ML-r²SCAN predicts that Ta3Ti on amorphous ZrO2 with 2 O/nm² between them (remark: a learned potential made the glass; this method failed a lab check) has an effective work function of the metal on the dielectric of 3.8 eV.
ML-r2SCAN with HSE06 band edges predicts that Yb3Si5 on 4H-SiC(000-1) (remark: this method failed a lab check) has an n-type barrier height of 2.2 eV.
ML-r²SCAN predicts that Co59Fe27B14 amorphous alloy (remark: a learned potential made the glass; the modulus is about 15% above a fully relaxed glass's) has an elastic modulus (E) of 167 GPa.
ML-HSE06 with spin–orbit coupling gives the GaP0.1875As0.8125/Ga0.75In0.25As heterojunction on a (001) GaAs substrate (remark: this method failed a lab check) an Ev(GaAs0.8125P0.1875) - Ev(In0.25Ga0.75As) of -0.2 eV.
ML-GGA-PBEsol predicts that trigonal Li3Ca2Zr5N9 (#149) has an enthalpy of formation of -1.5 eV per atom.
ML-GGA-PBEsol gives tetragonal Zr16Ni3GeAs3Pt (#99) a ρ(300 K) of 69 micro-ohm cm.
ML-r2SCAN+U+rVV10 predicts that monoclinic Rb2Cu3SbF11 (#8) has a predicted energy band gap of 2.2 eV.
ML-r²SCAN predicts that the orthorhombic YRu2Ga3(023) surface (#63) has an E_ads(H) from r2SCAN of -0.7 eV.
ML-r²SCAN predicts that BaSrSnO4 (Cmcm) has a shear modulus G of 62 GPa.
an ML model of a learned potential gives a-Al2O3-MgO-Ta2O5 (37.3 mol% Al2O3 and 11.9 mol% Ta2O5, balance MgO) a density (d) of 4.2 g/cc.
ML-r²SCAN predicts that hexagonal Y3Ni2GaZn3 (#189) has an enthalpy of formation of -0.5 eV per atom.
ML-r²SCAN predicts that orthorhombic AgAsS (#29) has a K0 of 50 GPa.
ML-r²SCAN predicts that the (010) surface of Ba20InGa9TeO9 (Pm) has an electron work function of 2.1 eV.
ML-r2SCAN+rVV10 predicts that monolayer BiOBr supported on VSe2 has an unrelaxed separation energy per unit area of 0.2 J/m2.
ML-r²SCAN predicts that trigonal SrSiTeO6 (#149) (remark: without LO-TO splitting) has a highest-frequency Γ mode without LO–TO splitting of 775 1/cm.
ML-HSE06 with spin–orbit coupling predicts that the GaAs0.125P0.625Sb0.25/Al0.6875Ga0.3125As0.9375P0.0625 heterojunction on a (001) Si0.25Ge0.75 substrate (remark: this method failed a lab check) has an Ev(GaAs0.125P0.625Sb0.25) - Ev(Al0.6875Ga0.3125As0.9375P0.0625) of 0.5 eV.
ML-r2SCAN+D3 predicts that amorphous As31Te44Se25 (remark: a learned potential made the glass) has a form. energy of 0.1 eV per atom.
ML-HSE predicts that an Au vacancy in monoclinic AuF (#12) (remark: further charges may be stable) has a (0/+) charge transition level above the VBM of 0.0 eV.
ML-r²SCAN predicts that tetragonal Y2ScPtN (#123) has a plasma energy ħω_p of 3.6 eV.
ML-r2SCAN, quasi-harmonic to first order predicts that tetragonal YZrZnPt8Rh16 (#82) has a r2SCAN-calculated average linear thermal expansivity at T = 300 K of 9 ppm/K.
ML-r2SCAN on a learned potential's paths predicts that Ge vacancy diffusion in tetragonal NbGe2 (#139) (path: the easiest) has a diffusion energy barrier of 0.3 eV.
ML-r²SCAN predicts that orthorhombic Ca2ZnTiO5 (#46) has an effective mass of a hole (m*h) of 1.0 mₑ.
ML-PBEsol with spin–orbit coupling gives K2UPuS4 (C2/c) a ρ(300 K) of 102 micro-ohm cm.
ML-r²SCAN gives the orthorhombic IrTaO4(010) surface (#63) (from the bulk band edges) an E_vac − E_VBM of 6.0 eV.